Surrogate-model predictions (not first-principles results)

## Sn–Ge–Te glass (18 at.% Sn, 41 at.% Ge and 41 at.% Te)
ML-r²SCAN+rVV10 results
remark: a learned potential made the glass
density: 5.74 g cm⁻³

## Nb0.7Ba0.21Si0.09Ox glass
ML-r²SCAN+rVV10 results
remark: a learned potential made the glass
density: 4.50 g cm⁻³

## In0.67Si0.2Sn0.13Ox glass
ML-r²SCAN+rVV10 results
remark: a learned potential made the glass
density: 5.98 g cm⁻³

## amorphous Cu75Si15Ta10 oxide
ML-r²SCAN+rVV10 results
remark: a learned potential made the glass
density: 5.51 g cm⁻³

## amorphous Zn46Co38Ba16 oxide
ML-r²SCAN+rVV10 results
remark: a learned potential made the glass
density: 5.50 g cm⁻³

## Ge–Sb–Te glass (41 at.% Ge, 23 at.% Sb and 36 at.% Te)
ML-r²SCAN+rVV10 results
remark: a learned potential made the glass
density: 5.65 g cm⁻³

## Zn0.52In0.31Ge0.17Ox glass
ML-r²SCAN+rVV10 results
remark: a learned potential made the glass
density: 5.84 g cm⁻³

## Ge–P–S glass (32 at.% Ge, 49 at.% P and 19 at.% S)
ML-r²SCAN+rVV10 results
remark: a learned potential made the glass
density: 3.47 g cm⁻³

## Si0.59W0.21La0.2Ox glass
ML-r²SCAN+rVV10 results
remark: a learned potential made the glass
density: 4.07 g cm⁻³

## Sb–Te–S glass (5 at.% Sb, 71 at.% Te and 24 at.% S)
ML-r²SCAN+rVV10 results
remark: a learned potential made the glass
density: 5.16 g cm⁻³

## Te0.61Nb0.3Si0.09Ox glass
ML-r²SCAN+rVV10 results
remark: a learned potential made the glass
density: 4.97 g cm⁻³

## Al–As–S glass (10 at.% Al, 75 at.% As and 15 at.% S)
ML-r²SCAN+rVV10 results
remark: a learned potential made the glass
density: 4.27 g cm⁻³

## amorphous Si54B28Te9Li9 oxide
ML-r²SCAN+rVV10 results
remark: a learned potential made the glass
density: 2.53 g cm⁻³

## TaSiZrOx glass (Ta:Si:Zr = 88:7:5)
ML-r²SCAN+rVV10 results
remark: a learned potential made the glass
density: 7.03 g cm⁻³

## Sb–Te–Se–S glass (6 at.% Sb, 65 at.% Te, 22 at.% Se and 7 at.% S)
ML-r²SCAN+rVV10 results
remark: a learned potential made the glass
density: 5.36 g cm⁻³

## Si0.54Pb0.28Al0.18Ox glass
ML-r²SCAN+rVV10 results
remark: a learned potential made the glass
density: 4.27 g cm⁻³

## glassy Fe–Nb–B (63 at.% Fe, 26 at.% Nb and 11 at.% B)
ML-r2SCAN results
remark: a learned potential made the glass
density: 7.87 g cm⁻³

## Ti0.54Ta0.3Bi0.16Ox glass
ML-r²SCAN+rVV10 results
remark: a learned potential made the glass
density: 6.20 g cm⁻³

## Ag–Se glass (7 at.% Ag and 93 at.% Se)
ML-r²SCAN+rVV10 results
remark: a learned potential made the glass
density: 4.65 g cm⁻³

## Al-B-Zr-O-N glass (cation ratio Al:B:Zr = 51:44:5, N/(N+O) = 0.45)
ML-r²SCAN+rVV10 results
remark: a learned potential made the glass
density: 2.87 g cm⁻³

## In0.73Si0.22Ta0.05Ox glass
ML-r²SCAN+rVV10 results
remark: a learned potential made the glass
density: 6.02 g cm⁻³

## Li0.72B0.28Ox glass
ML-r²SCAN+rVV10 results
remark: a learned potential made the glass
density: 2.35 g cm⁻³

## MgAlGeOx glass (Mg:Al:Ge = 80:15:5)
ML-r²SCAN+rVV10 results
remark: a learned potential made the glass
density: 3.12 g cm⁻³

## amorphous Si49Ga28B23 oxide
ML-r²SCAN+rVV10 results
remark: a learned potential made the glass
density: 2.73 g cm⁻³

## In0.52Ge0.48Ox glass
ML-r²SCAN+rVV10 results
remark: a learned potential made the glass
density: 5.72 g cm⁻³

## amorphous Sb43Te44S13
ML-r²SCAN+rVV10 results
remark: a learned potential made the glass
density: 5.55 g cm⁻³

## glassy Ca–In–Ge (54 at.% Ca, 18 at.% In and 28 at.% Ge)
ML-r²SCAN+rVV10 results
remark: a learned potential made the glass
density: 3.35 g cm⁻³

## W–Ta–B–N glass (51 at.% W, 3 at.% Ta, 38 at.% B and 8 at.% N)
ML-r2SCAN results
remark: a learned potential made the glass
density: 14.91 g cm⁻³

## amorphous Si61S39
ML-r²SCAN+rVV10 results
remark: a learned potential made the glass
density: 2.29 g cm⁻³

## tellurium titanium oxide glass (Ti/(Te+Ti) = 0.21)
ML-r²SCAN+rVV10 results
remark: a learned potential made the glass
density: 5.26 g cm⁻³

## Si–Te–Se glass (8 at.% Si, 49 at.% Te and 43 at.% Se)
ML-r²SCAN+rVV10 results
remark: a learned potential made the glass
density: 4.90 g cm⁻³

## Ti0.67Pb0.33Ox glass
ML-r²SCAN+rVV10 results
remark: a learned potential made the glass
density: 5.74 g cm⁻³